Estimates for ideal, clean interfaces

With estimated r²SCAN+rVV10, we obtain for the Cu (001)/InTaO4 (−111) interface (remark: this method failed a lab check: a work of adhesion's change between two substrates) a work of separation of 1.24 J/m².
Calculations on Fd-3m HfW2(100) on Fm-3m MgO(100) with estimated r²SCAN+rVV10 (remark: this method failed a lab check: work of separation) yield a work of separation of 1.22 J/m².